ML estimates (not first-principles results):

[ML-r2SCAN+rVV10] BaAs2O6 (10-11) [P-31m, trigonal]: IP = 7.06 eV
[ML-r2SCAN+rVV10] KPO3 (0001) [R-3, rhombohedral]: IP = 4.22 eV
[ML-r2SCAN] V16Sn3PbO48 (11-1) [P21/m, monoclinic]: IP = 8.11 eV
[ML-r2SCAN] GdSc(BO3)2 (11-20) [R-3, rhombohedral]: IP = 6.72 eV
[ML-r2SCAN+U] FeVMnO7 (010) [P-1, triclinic]: IP = 7.63 eV
[ML-r2SCAN+U+rVV10] NiV2O6 (110) [Pbam, orthorhombic]: IP = 8.25 eV
[ML-r2SCAN] SnIrBr5 (121) [P21, monoclinic]: IP = 6.41 eV
[ML-r2SCAN] Sr3Ga4O9 [P-1], (100) surface: IP = 5.29 eV
[ML-r2SCAN+D4] Cs3PbCl7 (100) [P4/mbm, tetragonal]: IP = 6.41 eV
[ML-r2SCAN+rVV10] Ca2OTe [I-42d], (102) surface: IP = 4.21 eV
[ML-r2SCAN] alpha-Zn3V2O8 (130): IP = 7.62 eV
[ML-r2SCAN+U] CaAuO2 (01-12) [R-3m, rhombohedral]: IP = 5.03 eV
[ML-r2SCAN] Na3TaNb2O6 [P63/mmc], (10-10) surface: IP = 2.74 eV
[ML-r2SCAN] CdMgO2 [Pna21], (100) surface: IP = 5.68 eV
[ML-r2SCAN+rVV10] Bi3O4Cl (21-1) [P2/c, monoclinic]: IP = 5.95 eV
[ML-r2SCAN] NaIn3GeS3 [P-1], (1-10) surface: IP = 4.77 eV